Formula & Space group & System & Theory & Remark & Result \\
\hline
GePtTi & F-43m & Ga$_{\mathrm{Ge}}$, defect formation energy minimized over growth conditions & ML-r²SCAN with HSE06 band edges & further charges may be stable & formation energy with Fermi level in mid gap -0.33 eV \\
olivine-type GeMg$_2$Se$_4$ & - & Ge$_{\mathrm{Se}}$ & ML-r²SCAN with HSE06 band edges & further charges may be stable & transition level above valence band (+1/0) 1.31 eV \\
orthorhombic TiGe$_2$(010)/α-BaCu$_2$S$_2$(100) stack, coincidence cell 2 & - & - & ML-r²SCAN+rVV10 with HSE06 band edges & this method failed a lab check & electron barrier 1.17 eV \\
6H-SiC(0001) contacted by ScIn$_3$ & - & - & ML-r²SCAN & - & interface energy 1.30 J/m² \\
In$_{0.4375}$Al$_{0.5625}$As$_{0.6875}$Sb$_{0.3125}$–InAs heterointerface, (001) orientation, at the in-plane lattice constant of GaSb & - & - & ML-HSE06 with spin–orbit coupling & this method failed a lab check & hole barrier from the first layer into the second 0.08 eV \\
bilayer SnTe & - & - & ML-r²SCAN+rVV10 & this method failed a lab check & work of separation 0.387 J/m² \\
Nd4GeO8 & Pnma & - & ML-HSE & 4f levels left out & estimated band gap 4.99 eV \\
GaN(000-1) contacted by Rh$_2$Si & - & - & ML-r²SCAN with HSE06 band edges & this method failed a lab check & electron barrier 1.05 eV \\
O-terminated diamond(100) contacted by PdIn & - & - & ML-r²SCAN with HSE06 band edges & this method failed a lab check & electron barrier 3.35 eV \\
amorphous SiO$_2$-BaO-Al$_2$O$_3$ (24.9 mol% BaO and 8.1 mol% Al$_2$O$_3$, balance SiO$_2$) & - & - & ML-r²SCAN with HSE06's shift & a learned potential made the glass; this method failed a lab check & estimated Tauc gap 6.38 eV \\
Zr10Al5Co9 & Fd-3m & - & ML-r²SCAN & - & plasma frequency 1.52 eV \\
Ag$_2$CdS$_4$Si & P2$_1$ & - & ML-HSE & - & estimated band gap 2.42 eV \\
GaSn2As2O9 & P-1 & - & ML-r²SCAN+U & - & bulk modulus 46.0 GPa \\
MnNPaSe$_2$ & P4$_2$/mmc & - & ML-r²SCAN & - & plasma frequency 1.25 eV \\
CuPrSe$_3$Sr & Pnma & N$_{\mathrm{Se}}$ & ML-r²SCAN+rVV10 with HSE06 band edges & further charges may be stable; 4f levels left out & transition level above valence band (0/-1) 0.24 eV \\
CdSe(000-1) contacted by La$_4$Rh$_3$ & - & - & ML-r²SCAN & - & interface energy -1.78 J/m² \\